ML estimates for real and hypothetical materials (not calculations)

With ML-r²SCAN+rVV10 with HSE06 band edges, we obtain for the P6/mmm YSi2(10-10)/I-42d ZnSnP2(101) contact (remark: this method failed a lab check) an electron barrier of 0.91 eV.

Calculations on the Fm-3m Al(110)/Pm-3m LaAlO3(110) contact with ML-r²SCAN+rVV10 with HSE06 band edges (remark: this method failed a lab check) yield an electron barrier of 0.76 eV.

With ML-r²SCAN+rVV10 with HSE06 band edges, we obtain for the I4_1md NbP(001)/I4_1/amd TiO2(101) contact, fit 2 (remark: this method failed a lab check) an electron barrier of 0.16 eV.

Calculations on P-3m1 SiTe2(0001) on R-3c AlF3(01-12) with ML-r²SCAN+rVV10 with HSE06 band edges (remark: this method failed a lab check) yield an electron barrier of 2.07 eV.